## CuGa2/boron phosphide (001) interface
ML-r²SCAN results
interfacial energy γ: 0.97 J m-2

## a-TiSbTe (atomic ratio Ti:Sb:Te = 23:24:53)
ML-r2SCAN+rVV10 results
remark: a learned potential made the glass
material density: 5.54 g cm⁻³

## Be4GeSi (P4/mmm)
ML-r²SCAN results
remark: without LO-TO splitting
highest Γ-point phonon frequency: 594 cm⁻¹

## ScTi2Ir2 (No. 139)
ML-r²SCAN results
shear modulus: 41.9 GPa

## bismuth(01-12)/ML lead iodide junction
ML-r2SCAN+rVV10 with HSE06 band edges results
remark: this method failed a lab check
ΦBn: -0.09 eV

## ZnTa2N4 (P212121)
ML-HSE results
estimated E_gap: 2.15 eV

## Cu3Tc on amorphous hafnium silicate
ML-r²SCAN results
remark: a learned potential made the glass; this method failed a lab check
effective work function: 4.24 eV

## NaB15 (I212121), (110) surface
ML-r²SCAN results
surface formation energy: 2.30 J m-2

## manganese (No. 217), dilute-limit Si incorporation
ML-r²SCAN results
heat of solution ΔH_sol from the pure element: -0.95 eV

## ordered Mg0.8Hg0.2S (No. 119), (100) surface plane, from the bulk band edges
ML-r²SCAN results
ionisation energy: 6.20 eV

## ZrMo (No. 123), (210) surface plane
ML-r²SCAN results
surface formation energy: 2.06 J m-2

## Hf4Ni15Sn (No. 123)
ML-r²SCAN results
Drude plasma frequency: 2.00 eV

## RuSi2 (No. 59), (100) surface plane
ML-GGA-PBEsol results
surface formation energy: 1.96 J m-2

## ZrRh3C (No. 221), (211) surface plane
ML-r2SCAN+rVV10 results
surface formation energy: 1.71 J m-2

## Sc2O (No. 164)
ML-r²SCAN results
ΔHf: -2.10 eV/atom

## Ac2Si4N7 (No. 5)
ML-HSE results
estimated E_gap: 0.87 eV